Neither calculated nor measured, every value below is a machine-learned model's estimate of what the named method would find. Some random noise has been added.

For a complex of the Ga_Si substitutional defect and the B_Si substitutional defect at nearest-neighbour separation in Si (remark: all defects neutral), the ML-predicted HSE06 defect-pair binding energy is 0.2 eV.
According to ML-predicted HSE06, the binding energy (energy released when two neutral defects form a neutral pair) for LaAlO3 containing substitutional Br on the O site and the Al vacancy as nearest neighbours equals 6.02 eV.
In the ML-predicted HSE06 description of an extra W atom between lattice sites next to the Ca_Al substitutional defect in α-Al2O3, the neutral-pair binding energy (positive when the pair is more stable than its separate neutral parts) is about 6.3 eV.
ML-predicted r2SCAN+rVV10 predicts the relaxed work of separation (cost per unit area of detaching the film, with the impurity on the more favourable face) for a film of Cu(001) on corundum-type Al2O3(0001) with a sheet density of 8.5e14 N atoms per cm² at the interface (remark: this method failed a lab check: a work of adhesion's change between two substrates) to be 0.7 J/m2.
As for Ge (Fd-3m) with an interstitial Hf atom sitting right next to the Ru_i defect (remark: all defects neutral), the defect-pair binding energy with ML-predicted HSE06 comes out at 1.5 eV.
